Machine-learning estimates, not calculations

1. 4H-SiC, Mn on Si's site next to interstitial Fe: ML-HSE06 fixed-charge binding energy for Mn_Si(-1) + Fe_i(0) → Mn_Si–Fe_i(-1) 0.75 eV
2. wurtzite GaN (P63mc), one Y atom in place of a host Ga atom paired with the N monovacancy at nearest-neighbour distance: ML-predicted HSE06 neutral binding energy 0.85 eV